Estimated by a model fitted to DFT

SrSn(001) deposited on Na(110) by estimated r2SCAN+rVV10 → work of separation 0.72 J/m²
RuAl(111) deposited on HfO2(010) [Pbca] by estimated r2SCAN+rVV10 (remark: this method failed a lab check: work of separation) → work of separation 2.22 J/m²
CuGaO2(01-12) deposited on LaCuO2(01-12) by estimated r2SCAN+rVV10 → work of separation 1.29 J/m²
YNi2(110) deposited on La2O2Se(0001) by estimated r2SCAN+rVV10 (remark: this method failed a lab check: work of separation) → work of separation 1.78 J/m²
MoB2(10-14) deposited on BaTe3(101) by estimated r2SCAN+rVV10 (remark: this method failed a lab check: work of separation) → work of separation 1.48 J/m²
monoclinic MoO2(010) deposited on SrMg2Sb2(0001) by estimated r2SCAN+rVV10 (remark: this method failed a lab check: work of separation) → work of separation 1.12 J/m²
YMg(110) deposited on Cu3Au(110) by estimated r2SCAN+rVV10 → work of separation 3.24 J/m²
Cu2HgSiSe4(010) deposited on hexagonal CdS(10-10) by estimated r2SCAN+rVV10 → work of separation 0.79 J/m²